{"compound": "Zn4Ge6IrRh5Au4", "space_group": "Imm2", "method": "ML-r2SCAN", "solar absorptance of an opaque sample [%]": 43}